Within ML-r2SCAN, an amorphous SiO₂–HfO₂ dielectric stack incorporating a layer of Ge–Ga–O with cation fractions of 50% Ge and 50% Ga (remark: a learned potential made the glass; this method failed a lab check; the HfO2 is largely crystalline) is found to have a change in threshold voltage of 0.061 V. The (011) facet of BBiCo₂O₁₀V₂ in P2₁/m (from the bulk band edges) was studied in ML-r2SCAN+U, where its VBM depth below vacuum equals 6.84 eV.